Estimates, from a fitted model

Columns: ML-estimated band gap [eV]; ML-estimated static dielectric constant; ML-estimated volume per atom [Å³/atom]
Cu0.71Ag0.29I (space group F-43m, #216): 2.93, 6.6, 30
NbCu3Se0.05S3.95: 2.58, 6.2, 20
Cs3Sb0.6Bi1.4Cl9: 2.88, 11.5, 33
LiH6C3N4Cl: 5.45, 4.23, 10.9
Cu0.78In0.13Ga0.87Se2: 1.53, 10.7, 22
K3Al3Ge7Se20: 2.40, 10.3, 27
V2Si2Pb4O13: 3.08, 20.7, 14.7
ScAgTe2: 0.79, 21.3, 27
Sm0.03Tb0.97VO4: 3.60, 11.0, 13.6
In0.9Al0.1N: 1.30, 12.1, 14.9
La0.4Dy1.6Zr2O7: 4.89, 31.3, 13.4
CoP0.53As2.47: 0.37, 26.4, 16.6
FeH10Te0.8Mo0.2O9 (space group P-1, #2): 2.93, 8.1, 9.3
Rb2Si(PrS2)2 (space group P-1, #2): 1.90, 12.1, 29
NaNbS2O7: 3.52, 12.4, 13.7
Rb0.6Na1.4Se5: 1.80, 10.0, 28
CdSe0.97S0.03 (space group P63mc): 1.76, 9.7, 28
MgAg2O2 (space group Immm, #71): 1.99, 12.5, 13.1
Sr11Cd6P12: 1.64, 15.3, 27
Ho2Te3: 0.95, 17.5, 33
In8SeTe14: 0.93, 22.9, 34
Ge0.07Te0.06Pb0.93Se0.94: 0.24, 281, 29
BiI0.7Cl0.3O: 1.85, 39.4, 23
CsAgZrS3 (space group Cmcm, #63): 1.79, 37.7, 25
Sc2Se3: 1.52, 20.0, 24
Li0.5Zn0.8Ge1.2Ga0.5N3: 3.22, 9.9, 11.4
Na2Cd3Se4: 2.13, 11.9, 26
BiRuSe: 0.33, 35.3, 21
SrNb2P2O11: 3.46, 22.6, 13.4
NdZnO2: 3.11, 18.6, 14.5
Na2Cd(SnO3)2: 3.36, 12.2, 12.9
Cu2CoSiS3.8Hf0.2 (space group I-42m, #121): 1.75, 11.8, 18.0